1. rhombohedral Sr6Mg2Si3TcO18 (R-3m): ML-r²SCAN+U effective mass of a hole (m*h) 5.1 m0
2. monoclinic PaRb3Ge2S6 (C2/m): ML-r²SCAN+rVV10 effective mass of a hole (m*h) 1.04 m0